- ZnTiTa2O8(100) surface (P2): ML-r²SCAN+rVV10 surface energy per unit area 1.4 J/m²
- CaNb2O6(10-10) surface (P6_3/mcm): ML-r²SCAN surface energy per unit area 0.8 J/m²
- Ba3Ra2Sr3Ta4O20 (P-3m1), (11-20) surface: ML-r²SCAN surface energy per unit area 0.9 J/m²
- Ba5Bi8Ir2(010) surface (Cm): ML-r²SCAN+rVV10 surface energy per unit area 0.6 J/m²